HfSe2 monolayer/Hf(10-10) interface / ML-r2SCAN+rVV10 / Wad (unrelaxed): 1.98 J/m²
SrGa2O4 (Pnma) / ML-r²SCAN / static εr: 15.1
Fe (No. 223), dilute-limit Ru incorporation / ML-r²SCAN / solution energy E_sol (elemental solute reference): 0.25 eV
LaKTeSe (No. 160) / ML-r2SCAN+rVV10 / valence-band hole effective mass: 0.98 m_0
BiGaO3/SrZr0.5Sn0.5O3, pseudomorphic on NdGaO3(001) / an ML model of a dielectric-dependent hybrid + spin-orbit coupling (remark: this method failed a lab check) / conduction band offset (SrZr0.5Sn0.5O3 relative to BiGaO3): 2.11 eV
PdGaV3Sr3 (No. 2), neutral strontium vacancy (Vac_Sr), strontium chemical potential at its upper limit / ML-r²SCAN / formation energy: 1.72 eV
ZnS0.4375Se0.5625/Al0.25Ga0.75As, pseudomorphic on GaAs(001) / ML-HSE06 + spin-orbit coupling (remark: this method failed a lab check) / conduction band offset (Al0.25Ga0.75As relative to ZnS0.4375Se0.5625): 0.08 eV
crystalline MoWC2 on amorphous Al2O3 / ML-r²SCAN (remark: a learned potential made the glass) / W_sep (unrelaxed): 0.96 J/m²
ScAgSrS3 (No. 11) / ML-r²SCAN / r2SCAN high-frequency relative permittivity: 6.37
In15.9Sn15.2Ga5.9O63 glass / ML-r2SCAN+rVV10 (remark: a learned potential made the glass) / density ρ: 6.56 g/cm^3
Ba4As2O(110)/Bi2O3(010), fit 2 / ML-r2SCAN+rVV10 (remark: this method failed a lab check) / ideal work of separation (W_sep): 0.81 J/m²
Pt3Hg3Se14 (No. 12) / ML-OFR2 / estimated energy gap: 0.06 eV